crystal	space group	case	method	remark	result
AgZn2LuTe4 (silver zinc lutetium telluride)	I-42m	neutral Vac_Lu center, in the lutetium-rich limit	ML-r2SCAN+rVV10	-	defect formation energy 5.1 eV
amorphous Sn38.1O33.4N28.5	-	-	ML-r2SCAN+rVV10	a learned potential made the glass	mass per unit volume 6.4 g cm⁻³
NaTa3O8 (sodium tantalum oxide)	Cmmm	-	ML-HSE06 hybrid DFT	-	predicted band gap 3.8 eV
SrNi2Si2 (strontium nickel silicide)	I4/mmm	(001) surface plane	ML-r2SCAN meta-GGA	-	electron work function 1.7 eV